Learned estimates of DFT results for known or invented materials (not simulated directly).

With ML-r2SCAN+rVV10, we obtain for Sb2OS2 (P-1) a m*_DOS (electrons) of 0.78 m0.
With ML-r2SCAN+rVV10, we obtain for Hf2H3N2O4 (#5) a m*_DOS (electrons) of 4.0 m0.
Calculations on C6H14CuP2O6 (#4) with ML-r2SCAN+rVV10 yield a m*_DOS (electrons) of 15.0 m0.
Calculations on sodium niobate (#33) with ML-r²SCAN yield a m*_DOS (electrons) of 1.95 m0.
With ML-r2SCAN+rVV10, we obtain for Hg2CdSeS2 (Imm2) a m*_DOS (electrons) of 0.049 m0.
Calculations on InCrMo2O8 (#164) with ML-r2SCAN+U yield a m*_DOS (electrons) of 6.3 m0.
Calculations on C14H16Br3SrO2 (#173) with ML-r2SCAN+rVV10 yield a m*_DOS (electrons) of 10.1 m0.
Calculations on Mn6Fe2W3O18 (P1) with ML-r2SCAN+U yield a m*_DOS (electrons) of 6.0 m0.
Calculations on CsRbSeTe (#26) with ML-r2SCAN+rVV10 yield a m*_DOS (electrons) of 1.21 m0.
Calculations on Sr3HfO5 (#225) with ML-r²SCAN yield a m*_DOS (electrons) of 0.50 m0.
Calculations on Rb2Ba3Sr8Te12 (#166) with ML-r²SCAN yield a m*_DOS (electrons) of 0.95 m0.
With ML-r2SCAN+U, we obtain for BaZnCrF7 (#14) a m*_DOS (electrons) of 11.2 m0.